Properties predicted by machine learning for possibly hypothetical materials (not calculations).

ML-r2SCAN+rVV10 predicts that La$_{5}$Te$_{5}$As$_{4}$S$_{7}$ [Immm, No. 71] has a product of resistivity and electron mean free path along the most favourable axis of 22.9 ×10⁻¹⁶ Ω m².
ML-r2SCAN meta-GGA gives Si$_{2}$Zn$_{2}$Pd [I4/mmm, No. 139] an intensity reflection coefficient at 550 nm of 58.9 %.
ML-r2SCAN+rVV10 predicts that ordered Cs$_{0.5}$Na$_{0.5}$Se [P6$_{3}$/mmc, No. 194] (temperature: 300 K) has a lattice component of thermal diffusivity of 0.69 mm²/s.
ML-r2SCAN meta-GGA predicts that La$_{2}$Si$_{4}$CN$_{6}$ [P2$_{1}$/c, No. 14] has a Young's modulus E of 239 GPa.